crystal, space group, case, theory, remark, result
orthorhombic Nd3TcO7, "Amm2, No. 38", -, ML-HSE, 4f levels left out, estimated E_g 1.83 eV
orthorhombic SrGeN2, "Pna21, No. 33", -, "ML-HSE06 with spin-orbit coupling where it matters, averaged at 300 K, over all directions", -, avg. m_h* at the HSE06 level 1.59 mₑ
CePd2Al8, C2/m, (100) surface, ML-r²SCAN, -, surface energy 1.29 J/m^2
orthorhombic CsRbAl6O4N4, "C222, No. 21", -, ML-HSE, -, estimated E_g 4.53 eV